Rough figures, taken from calculations and perturbed at random

approximate r2SCAN meta-GGA run on YOF (space group R3̄m, no. 166), diffusion of interstitial Na, rhombohedral, charge state +1 finished: migration barrier (within the (0 0 1) plane) = 3.32 eV
approximate r2SCAN meta-GGA run on ZnSe (space group F4̄3m, no. 216), diffusion of interstitial Ni, zinc-blende, charge state +1, unpaired electrons: 1 (remark: The search reached its limit of time before it had tried every likely hop, so a lower path is likelier than usual) finished: migration barrier (in all three dimensions) = 0.32 eV
approximate r2SCAN meta-GGA run on Ag (space group Fm3̄m, no. 225), diffusion of interstitial H, fcc finished: migration barrier (in all three dimensions) = 0.91 eV
approximate HSE06 hybrid DFT run on WSe₂ (space group P6₃/mmc, no. 194), diffusion of interstitial N, bulk 2H, charge state 0, unpaired electrons: 1 finished: migration barrier (within the (0 0 1) plane) = 1.91 eV
approximate r2SCAN meta-GGA run on LaAlO₃ (space group R3̄c, no. 167), diffusion of interstitial Cl, rhombohedral, charge state -1 (remark: The lowest form's or the saddle's largest moves, in the smaller cell and then in HSE06, add up to over 0.8 Å, so HSE06's value is less sure) finished: migration barrier (in all three dimensions) = 1.11 eV
approximate HSE06 hybrid DFT run on GeO2 (space group P42/mnm), Hf migration by the vacancy mechanism, rutile, on Ge's site, paired with a vacancy of Ge, charge -4 finished: migration barrier (along [1 1 0]) = 2.84 eV
approximate r2SCAN meta-GGA run on ZrO₂ (space group P2₁/c, no. 14), diffusion of interstitial Mg, monoclinic, charge state +2 finished: migration barrier (in all three dimensions) = 2.22 eV
approximate HSE06 hybrid DFT run on CaF₂ (space group Fm3̄m, no. 225), diffusion of interstitial Pd, fluorite-type, charge state +2, unpaired electrons: 2 (remark: r2SCAN's barrier changed by -0.37 eV from the smaller supercell to the larger, so it may not be converged in the cell's size) finished: migration barrier (in all three dimensions) = 2.2 eV
approximate r2SCAN meta-GGA run on HfZrO₄ (space group Pc, no. 7), diffusion of interstitial Ag, ordered ferroelectric, charge state +2, unpaired electrons: 1 finished: migration barrier (along [1 0 0]) = 1.32 eV
approximate r2SCAN meta-GGA run on TiO₂ (space group I4₁/amd, no. 141), diffusion of interstitial Ag, anatase, charge state +1 finished: migration barrier (in all three dimensions) = 0.76 eV
approximate r2SCAN meta-GGA run on SnO2 (space group P42/mnm), Cr migration by the interstitial mechanism, rutile, charge +3, unpaired electrons: 3 (remark: By the program's test, r2SCAN's top is a crossing of two electronic states, and not a smooth saddle) finished: migration barrier (along [0 0 1]) = 2.24 eV
approximate r2SCAN meta-GGA run on BN (space group P6₃/mmc, no. 194), diffusion of interstitial Si, hexagonal, charge state 0, unpaired electrons: 2 finished: migration barrier (within the (0 0 1) plane) = 0.52 eV